Within ML-r2SCAN+rVV10, the (01-13) surface of trigonal lutetium tin iodide (Lu2SnI2) (P-3m1) is found to have a valence band maximum below the vacuum level of 4.25 eV. Within ML-r2SCAN+rVV10 with HSE06 band edges, the Rh (111)/YPO4 (100) (zircon structure) interface is found to have an n-type SBH of 4.04 eV. amorphous Ba0.8Hf0.2O1.5 on SiGe was studied in ML-r2SCAN with hybrid band edges (remark: a learned potential made the glass; this method failed a lab check), where its conduction band offset (insulator relative to the semiconductor) equals 1.62 eV. Within ML-r2SCAN on a learned potential's paths, Co migration by the interstitial mechanism in SnCoP (Pnma) (path: the easiest) is found to have a diffusion energy barrier of 1.15 eV. Within ML-r2SCAN+U, orthorhombic calcium magnesium manganese oxide (CaMg14MnO16) (Pmmm) (remark: without LO-TO splitting) is found to have a highest Γ-point phonon frequency of 660 cm^-1. Within an ML model of a dielectric-dependent hybrid with spin–orbit coupling, the BaZrO3–Pb0.5Ba0.5HfO3 heterointerface (substrate: Ba0.5Sr0.5ZrO3(001)) (remark: this method failed a lab check) is found to have a valence band offset ΔEv (positive if lower in the second layer) of -0.65 eV. Within ML-HSE06, a N-on-O substitution (NO) in orthorhombic barium gallium oxide (BaGa4O7) (Pmn2_1) (remark: further charges may be stable) is found to have a (0/1+) defect level above the top of the valence band of 1.02 eV. Within ML-r2SCAN+rVV10 with HSE06 band edges, the MoSi2 (110)/ZrS3 monolayer contact (remark: this method failed a lab check) is found to have an n-type SBH of 0.10 eV. Within ML-r2SCAN, cubic zirconium iron ruthenium germanide (ZrFeRuGe) (F-43m) (remark: without LO-TO splitting) is found to have a highest Γ-point phonon frequency of 247 cm^-1. Mo on Nb's site in Ba2GaNbO6 (Fm-3m) was studied in ML-HSE06 (remark: further charges may be stable), where its (1-/0) defect level above the top of the valence band equals 3.85 eV. rhombohedral MgPdF6 (0001) on top of tetragonal CuGaS2 (110) was studied in ML-r2SCAN+rVV10 (remark: this method failed a lab check), where its W_sep equals 1.15 J/m2. Within ML-r2SCAN with HSE06 band edges, Mg on C's site in Sc3FeCO4 (Cmc21) (in the growth that favours it most) (remark: further charges may be stable) is found to have a formation energy with the Fermi level at midgap of 3.42 eV.